Surrogate-model predictions for possibly hypothetical materials:

1. non-crystalline indium-arsenic-tellurium (55 at.% In, 21 at.% As and 24 at.% Te): ML-r²SCAN (remark: a learned potential made the glass) static dielectric constant 28.6
2. non-crystalline Si23.4Ba8.9In4.8O62.9: ML-r²SCAN (remark: a learned potential made the glass) static dielectric constant 8.2